Machine-learned estimates follow: all values approximate what the named method would give, and none is a calculation or measurement. Some random noise has been added.

If you need the binding energy (separated minus paired, all defects neutral) for the nearest-neighbour configuration of one Hf atom in place of a host Si atom and one Mn atom in an interstitial position in silicon, surrogate HSE06 gives 1.6 eV.
Going by surrogate HSE06, the pairing energy (isolated neutral defects minus neutral pair, positive if bound) for an extra C atom on the monolayer and the C adatom in adjacent positions in the monolayer WS2 lattice should be 0.48 eV.
Q: What is the surrogate r2SCAN interface segregation energy (referenced to the dopant inside the semiconductor, negative if the best interface site attracts it) for one Cr atom in an interstitial position sitting between the NbSi2 film and the SiGe(001) surface (remark: an idealized interface)? A: about -3.23 eV.
With surrogate HSE06, the defect-defect binding energy for bulk 2H-MoS2 containing the Mn_Mo substitutional defect and H at a site normally held by S as nearest neighbours (remark: all defects neutral) is 0.7 eV.
The surrogate r2SCAN+rVV10 data give the relaxed film-substrate work of separation for the interface between W(110) and La2SiO5(-101) (X1 oxyorthosilicate structure) containing 6.9 atoms/nm² of Cl (remark: this method failed a lab check: a work of adhesion's change between two substrates) as about 0.49 J/m2.
At the surrogate HSE06 level, the pair stabilization energy (energy saved by combining two neutral defects into a neutral complex) for one vanadium atom in an interstitial position as a nearest neighbour of an extra Ti atom between lattice sites in β-Ga2O3 is 0.12 eV.
Q: What is the surrogate HSE06 sequential binding energy (energy with which the preformed neutral cluster holds one further neutral interstitial) for interstitial S held at a single C4V defect in Si (Fd-3m)? A: 2.6 eV.
Modelling a single Sc interstitial directly beside the Au_Ge substitutional defect in SiGe, ordered as zinc blende (the real alloy is random) with surrogate HSE06, one finds that the binding energy (drop in energy from two distant neutral defects to one neutral pair) is 2.0 eV.
